These calculated values have been blurred a little, so none is exact.

When a Ga<sub>Si</sub>-Hf<sub>Si</sub> pair in alpha-quartz SiO<sub>2</sub> (remark: Ga_Si–Hf_Si(0) has rearranged away from the named sites; Ga_Si–Hf_Si(-1) is lower with its parts further apart) is treated with approximate PBE0, the trap level E<sub>t</sub> − E<sub>v</sub> (0/-) is 2.62 eV.
As for a C<sub>S</sub>-Mo<sub>W</sub> pair in 2H-WS<sub>2</sub> (No. 194), the lowest energy found at a separation of 5.06 Å relative to the nearest-neighbor pair (charge state -2) with approximate r2SCAN meta-GGA comes out at -0.08 eV.
The trap level E<sub>t</sub> − E<sub>v</sub> (-/2-) obtained with approximate r2SCAN meta-GGA for a vacancy of O next to a vacancy of O in hexagonal La2O3 (P-3m1) is 4.18 eV.
With approximate HSE06+SOC, the hole barrier from In<sub>0.625</sub>Al<sub>0.375</sub>As<sub>0.6875</sub>Sb<sub>0.3125</sub> into In<sub>0.875</sub>Ga<sub>0.125</sub>As<sub>0.8125</sub>Sb<sub>0.1875</sub> for the interface of In<sub>0.625</sub>Al<sub>0.375</sub>As<sub>0.6875</sub>Sb<sub>0.3125</sub> with In<sub>0.875</sub>Ga<sub>0.125</sub>As<sub>0.8125</sub>Sb<sub>0.1875</sub> on a (001) InAs substrate is 0.06 eV.
The approximate HSE06 hybrid DFT number for the energy barrier for three-dimensional migration of interstitial Cr diffusion in calcium fluoride CaF<sub>2</sub> (No. 225, fluorite-type, 3+ charge state, unpaired electrons: 3) is 2.06 eV.
For F on O's site next to F on O's site in monoclinic ZrO2 (P21/c), the trap level E<sub>t</sub> − E<sub>v</sub> (2+/+) at the approximate HSE06 hybrid DFT level of theory is about 5.12 eV.
Q: What is the approximate r2SCAN meta-GGA band offset shift (Si<sub>0.5</sub>Ge<sub>0.5</sub> − Si) for Pb in place of Ge or Si at the interface of Si0.5Ge0.5 on Si(111) (1.95×10¹⁴ per cm²) (remark: the alloy is an ordered stand-in)? A: about 0.01 eV.
The approximate HSE06 hybrid DFT result for the migration energy along [0 0 1] of Ru migration by the interstitial mechanism in Si2N2O (Cmc21, orthorhombic, charge +1, unpaired electrons: 3) is 0.69 eV.
Result for Ti on Al's site in α-Al2O3 (R-3c), approximate r2SCAN meta-GGA level, trap level E<sub>t</sub> − E<sub>v</sub> (+/0): 3.61 eV.
[approximate r²SCAN+rVV10 with HSE06 band edges] The electron injection barrier for the TaSi<sub>2</sub>(0001)/TmN(100) interface (remark: this method failed a lab check: a barrier's change between two metals on one substrate; 4f levels left out) is about 0.1 eV.
